Surrogate-model predictions

| Compound | Method | Remark | Work of separation [J/m²] |
|---|---|---|---|
| face-centered cubic thorium (100)/cubic HfW2 (100) | ML-predicted r2SCAN+rVV10 | - | 3.7 |
| trigonal lanthanum oxysulfide (0001)/cubic calcium sulfide (100) | ML-predicted r2SCAN+rVV10 | - | 0.56 |
| P63/mmc LaSeF(0001) on P63mc CdSe(0001)A | ML-predicted r2SCAN+rVV10 | - | 0.8 |
| film of rhodium (001) on CuAl2-type ditantalum boride (101) | ML-predicted r2SCAN+rVV10 | this method has passed no lab check, and failed one on pairs that react | 5.7 |
| cubic ZrRh3 (100)/inverse perovskite Ti3InN (100) | ML-predicted r2SCAN+rVV10 | - | 4.54 |
| cubic platinum diphosphide (100)/cubic barium stannate (100) | ML-predicted r2SCAN+rVV10 | - | 2.28 |
| P-6m2 TaN(10-10) on Pm-3m PrHg(111) | ML-predicted r2SCAN+rVV10 | - | 2.01 |
| cubic lead fluoride (110)/tetragonal barium calcium tungstate (112) | ML-predicted r2SCAN+rVV10 | - | 1.34 |
| face-centered cubic rhodium (100)/monoclinic gallium oxide (100) | ML-predicted r2SCAN+rVV10 | this method failed a lab check: work of separation | 1.19 |
| tetragonal Ti5Te4 (100)/orthorhombic BiTi8O7 (010) | ML-predicted r2SCAN+rVV10 | - | 0.63 |
| film of tungsten (110) on V-ended A15-type trivanadium silicide (111) | ML-predicted r2SCAN+rVV10 | this method has passed no lab check, and failed one on pairs that react | 5.07 |
| tetragonal Zr2Ni (110)/trigonal zirconium ditelluride (0001) | ML-predicted r2SCAN+rVV10 | - | 1.92 |